| Compound | Theory | Remark | Electron barrier [eV] |
|---|---|---|---|
| fcc gold (110) on rock-salt potassium fluoride (100), coincidence cell 2 | ML-r²SCAN+rVV10 with HSE06 band edges | this method failed a lab check | 4.2 |
| γ′-Cu3Al (001) on rosiaite-type lead metaantimonate (11-20) | ML-r²SCAN+rVV10 with HSE06 band edges | this method failed a lab check | 0.9 |
| cubic ZrMo2 (100) on tetragonal barium molybdate (001) | ML-r²SCAN+rVV10 with HSE06 band edges | this method failed a lab check | 0.8 |
| tetragonal MnGa (001) on cubic sodium fluoride (100) | ML-r²SCAN+rVV10 with HSE06 band edges | this method failed a lab check | 2.6 |
| CsCl-type NdHg (110) on orthorhombic gadolinium aluminate (100) | ML-r²SCAN+rVV10 with HSE06 band edges | this method failed a lab check; 4f levels left out | 2.2 |
| hexagonal tungsten mononitride (0001) on hexagonal BaAgP (10-10) | ML-r²SCAN+rVV10 with HSE06 band edges | this method failed a lab check | 0.8 |
| tetragonal pentatantalum trisilicide (110) on mullite-type Bi2Al4O9 (010) | ML-r²SCAN+rVV10 with HSE06 band edges | this method failed a lab check | 0.9 |
| hexagonal chromium aluminum carbide (0001) on ferroelectric orthorhombic zirconia (210) | ML-r²SCAN+rVV10 with HSE06 band edges | this method failed a lab check | 1.4 |
| fcc aluminum (110) on triclinic HZO (001) [baddeleyite (001)] | ML-r²SCAN+rVV10 with HSE06 band edges | this method failed a lab check | 1.0 |
| monoclinic Hf2Te (001) on cubic boron arsenide (111)B | ML-r²SCAN+rVV10 with HSE06 band edges | this method failed a lab check | 1.4 |
| hexagonal niobium diselenide (0001) on tetragonal InGaP2 (112) [zincblende (110)] | ML-r²SCAN+rVV10 with HSE06 band edges | this method failed a lab check | 1.3 |
| P6/mmm NbAu2(10-10) on P-3m1 Pr2O2S(01-11) | ML-r²SCAN+rVV10 with HSE06 band edges | this method failed a lab check; 4f levels left out | 0.7 |
| Pnma ZrGe(110) on Pnma SrSnO3(001) | ML-r²SCAN+rVV10 with HSE06 band edges | this method failed a lab check | 0.0 |
| fcc silver (111) on rhombohedral thallium bismuth sulfide (0001) | ML-r²SCAN+rVV10 with HSE06 band edges | this method failed a lab check | -0.3 |
| cubic yttrium antimonide (100) on ThAsSe (001) [Pnma] | ML-r²SCAN+rVV10 with HSE06 band edges | this method failed a lab check | 0.2 |
| fcc copper (100) on monoclinic PbTi3O7 (100), coincidence cell 2 | ML-r²SCAN+rVV10 with HSE06 band edges | this method failed a lab check | 0.9 |